Neural-network predictions (not calculations):

With ML-DFT-r2SCAN, we obtain for TmScCu4 [F-43m] a Young's modulus E of 116 GPa. Calculations on YRh3U [Pm-3m] with ML-DFT-r2SCAN yield a Young's modulus E of 113 GPa. With ML-DFT-r2SCAN, we obtain for CuAu2Sn4 [Ama2] a Young's modulus E of 64 GPa. With ML-DFT-r2SCAN, we obtain for TaMn3Cr3SbS16 [P2] a Young's modulus E of 73 GPa.